compound, method, remark, ideal work of separation [J/m²]
Fm-3m AgBr(111) on Cmcm V2B3(010), ML-r2SCAN+rVV10, this method failed a lab check, 2.2